Calculated results with some random noise added

approximate HSE06 hybrid DFT run on baddeleyite (zirconia), Cl on the O site complexed with Nb on the Zr site (ClO–NbZr) finished: transition level ε(+1/0) measured from the VBM = 4.44 eV
approximate HSE06 hybrid DFT run on HfO2 (Pca21), vacancy of Hf next to a vacancy of O (remark: the host may rearrange around v_Hf–v_O(+2); a lower state of v_Hf–v_O(+2) may be missing; the host may rearrange around v_Hf–v_O(+1)) finished: transition level ε(+2/+1) measured from the VBM = 1.38 eV
approximate HSE06 hybrid DFT run on HZO (No. 7), Ga on the Hf site complexed with Ta on the Hf site (GaHf–TaHf), an ordered alloy finished: transition level ε(+1/0) measured from the VBM = 1 eV
approximate HSE06 hybrid DFT run on α-quartz silica, C on the Si site complexed with Ga on the Si site (CSi–GaSi) finished: transition level ε(0/-1) measured from the VBM = 2.36 eV